Estimated by a model fitted to DFT

According to ML-estimated HSE06, the 1NN complex of a single Si atom replacing Ga with substitutional Br on the N site in wurtzite GaN (space group P63mc) has a binding energy (positive if they attract) (Br_N(+2) + Si_Ga(+1) → Br_N–Si_Ga(+3)) of -1.26 eV.